Approximate values from a learned model for known or invented materials.

ML-r²SCAN run on 47.3HfO₂–18.3Al₂O₃–34.3BaO glass (mol%) (remark: a learned potential made the glass) finished: total dielectric constant (electronic + ionic) = 14
ML-r²SCAN run on 95.3ZrO₂–4.7Sc₂O₃ glass (mol%) (remark: a learned potential made the glass) finished: total dielectric constant (electronic + ionic) = 24
ML-r²SCAN run on amorphous Si52Fe26B22 oxynitride with 47% N (remark: a learned potential made the glass) finished: total dielectric constant (electronic + ionic) = 7.3
ML-r²SCAN run on 72Ta₂O₅–28Sc₂O₃ glass (mol%) (remark: a learned potential made the glass) finished: total dielectric constant (electronic + ionic) = 19
ML-r²SCAN run on Si₆₈C₃₂ glass (ρ = 2.454 g/cm³) (remark: a learned potential made the glass) finished: total dielectric constant (electronic + ionic) = 17
ML-r²SCAN run on 94.2TeO₂–5.8Ta₂O₅ glass (mol%) (remark: a learned potential made the glass) finished: total dielectric constant (electronic + ionic) = 24
ML-r²SCAN run on amorphous Cr76B24 oxynitride with 16% N (remark: a learned potential made the glass) finished: total dielectric constant (electronic + ionic) = 12
ML-r²SCAN run on 42.7SnO₂–18.7In₂O₃–14.7Al₂O₃–24GeO₂ glass (mol%) (remark: a learned potential made the glass) finished: total dielectric constant (electronic + ionic) = 13
ML-r²SCAN run on amorphous Ge10In20Te40S30 (remark: a learned potential made the glass) finished: total dielectric constant (electronic + ionic) = 22
ML-r²SCAN run on C₄₅H₂₇Si₁₆B₁₂ glass (ρ = 2.359 g/cm³) (remark: a learned potential made the glass) finished: total dielectric constant (electronic + ionic) = 9
ML-r²SCAN run on amorphous Ta80Ti10Co6Ge4 oxide (remark: a learned potential made the glass) finished: total dielectric constant (electronic + ionic) = 19
ML-r²SCAN run on 96.9ZrO₂–3.1Y₂O₃ glass (mol%) (remark: a learned potential made the glass) finished: total dielectric constant (electronic + ionic) = 24
ML-r²SCAN run on melt-quenched amorphous Si-Ti-Al-O-N (cation ratio Si:Ti:Al = 92:5:3, N/(N+O) = 0.79) (remark: a learned potential made the glass) finished: total dielectric constant (electronic + ionic) = 8
ML-r²SCAN run on Ge₀.₈₂Y₀.₁₂Al₀.₀₆O₀.₇₆₄N₀.₇₆₄ glass (remark: a learned potential made the glass) finished: total dielectric constant (electronic + ionic) = 12
ML-r²SCAN run on 47.6Nb₂O₅–42.9Ta₂O₅–9.5ZrO₂ glass (mol%) (remark: a learned potential made the glass) finished: total dielectric constant (electronic + ionic) = 21
ML-r²SCAN run on 58.2SiO₂–21.3La₂O₃–20.6Al₂O₃ glass (mol%) (remark: a learned potential made the glass) finished: total dielectric constant (electronic + ionic) = 11
ML-r²SCAN run on amorphous Ge73Si22Hf5 oxide (remark: a learned potential made the glass) finished: total dielectric constant (electronic + ionic) = 5.6
ML-r²SCAN run on Ge₄₆Si₁₄Se₄₀ glass (remark: a learned potential made the glass) finished: total dielectric constant (electronic + ionic) = 16
ML-r²SCAN run on amorphous Si52Ca48 oxynitride with 27% N (remark: a learned potential made the glass) finished: total dielectric constant (electronic + ionic) = 10
ML-r²SCAN run on Ag₃₄Ga₁₈Se₄₈ glass (remark: a learned potential made the glass) finished: total dielectric constant (electronic + ionic) = 16
ML-r²SCAN run on 70.1SnO₂–29.9Al₂O₃ glass (mol%) (remark: a learned potential made the glass) finished: total dielectric constant (electronic + ionic) = 12
ML-r²SCAN run on amorphous Hf64Nb36 oxynitride with 12% N (remark: a learned potential made the glass) finished: total dielectric constant (electronic + ionic) = 22
ML-r²SCAN run on amorphous Zn43In29Al28 oxide (remark: a learned potential made the glass) finished: total dielectric constant (electronic + ionic) = 12
ML-r²SCAN run on amorphous Sb38As25Ge18Se19 (remark: a learned potential made the glass) finished: total dielectric constant (electronic + ionic) = 28
ML-r²SCAN run on 61.4Al₂O₃–14Ta₂O₅–24.6HfO₂ glass (mol%) (remark: a learned potential made the glass) finished: total dielectric constant (electronic + ionic) = 12
ML-r²SCAN run on 43.9In₂O₃–47.5SnO₂–8.6HfO₂ glass (mol%) (remark: a learned potential made the glass) finished: total dielectric constant (electronic + ionic) = 16
ML-r²SCAN run on 71.1In₂O₃–24.6SnO₂–4.4Ga₂O₃ glass (mol%) (remark: a learned potential made the glass) finished: total dielectric constant (electronic + ionic) = 16
ML-r²SCAN run on Sb₃₁Ge₁₃Se₅₆ glass (remark: a learned potential made the glass) finished: total dielectric constant (electronic + ionic) = 21
ML-r²SCAN run on Si₁₅Ge₄Te₈₁ glass (remark: a learned potential made the glass) finished: total dielectric constant (electronic + ionic) = 21
ML-r²SCAN run on 50.4In₂O₃–39.1SnO₂–10.5SiO₂ glass (mol%) (remark: a learned potential made the glass) finished: total dielectric constant (electronic + ionic) = 15
ML-r²SCAN run on S₃₅Se₆₅ glass (remark: a learned potential made the glass) finished: total dielectric constant (electronic + ionic) = 6.5
ML-r²SCAN run on amorphous Al78La22 oxynitride with 40% N (remark: a learned potential made the glass) finished: total dielectric constant (electronic + ionic) = 14